# Learned estimates of DFT results (not first-principles results)

ML-r2SCAN+rVV10 run on monolayer ZrS3 on Cu(111) finished: unrelaxed work of adhesion = 1.50 J/m2
ML-r2SCAN+rVV10 with HSE06 band edges run on tetragonal SrWO₄(112)/hexagonal BeO(101̄0) heterojunction finished: band offset VBM(SrWO₄) − VBM(BeO) = -0.50 eV
ML-r2SCAN meta-GGA run on RuIrSb2 (space group P21/m) finished: shear modulus μ = 79 GPa
ML-r2SCAN meta-GGA run on amorphous SiO2/HfO2 with an oxide layer of In (remark: a learned potential made the glass; this method failed a lab check; the HfO2 is largely crystalline) finished: Vth change = -0.168 V